Estimated by a model fitted to DFT

hexagonal PbI₂(0001) covered by tetragonal TiAl₃(001) by estimated r2SCAN+rVV10 (remark: this method failed a lab check: work of separation) => ideal work of separation (W_sep) 0.76 J m⁻²